Estimated by a model fitted to DFT

[ML-predicted HSE06] o-hafnium oxide (#29), defect pair of Ag substituting for Hf and Ta substituting for Hf (AgHf–TaHf) (remark: shallow levels aren't counted): ε(2−/3−) − Ev = 5.2 eV
[surrogate HSE06] theta-alumina, defect pair of Mn substituting for Al and Te substituting for O (MnAl–TeO): Eb (Fermi level in the middle of the gap, isolated defects minus complex) = 0.92 eV
[ML-estimated HSE06] 3C-silicon carbide, defect pair of Ge substituting for Si and Pt substituting for Si (GeSi–PtSi): Eb (neutral defects, isolated defects minus complex) = -0.05 eV